1. NiGa2S4 (nickel gallium sulfide) (space group P-3m1, no. 164): ML-hybrid DFT (HSE06) estimated band gap 2.06 eV